All values below are estimates from a machine-learned model of what the named method would give, not calculations or measurements. Some random noise has been added.

The ML-DFT-r2SCAN value of the best-site segregation energy (interface minus semiconductor interior) for an interstitial Cu atom at the interface that Si (111) forms with IrO2 (remark: an idealized interface) is -1.61 eV.
The ML-DFT-r2SCAN result for the bulk-to-interface transfer energy (dopant energy at the best interface site minus that in the semiconductor) of the Ge_Si substitutional defect at the buried interface of CaGe2-covered Si (111) (remark: an idealized interface) is -0.31 eV.
When a substitutional Te atom at the interface between V3Ge and SiGe (001) (remark: an idealized interface) is treated with ML-DFT-r2SCAN, the interface segregation energy (referenced to the dopant inside the semiconductor, negative if the best interface site attracts it) is -2.7 eV.
ML-DFT-r2SCAN predicts the segregation energy (dopant energy at the best interface site minus that inside the semiconductor) for the Ni2In/Ge (110) heterointerface hosting an extra Ni atom between lattice sites (remark: an idealized interface) to be about -2.4 eV.
